## double perovskite La₂CoRuO₆
ML-r2SCAN+U and HSE06 results
highest infrared intensity among the vibrational modes: 1291 km/mol

## Nb₂TaAl₂ [P4/mbm, no. 127]
ML-DFT (r2SCAN) results
stiffness matrix element C44: 136.5 GPa